A fitted model's guesses for materials that may not exist:

Within ML-r²SCAN, the (601) surface of Y3Zr2TaN6 (C2/m) is found to have an E_vac − EF of 1.82 eV.
Within ML-r²SCAN, a (2 2 1)-oriented surface of Nb₃Au (Cmcm) is found to have an E_vac − EF of 4.34 eV.